Values estimated by a neural network for possibly hypothetical materials:

Ba3SrCo2Mo2O12 (P-4m2) by ML-HSE => electronic permittivity 4.92
K2Na2Zn3O5 (P-4m2) by ML-r²SCAN => electronic permittivity by r2SCAN 3.43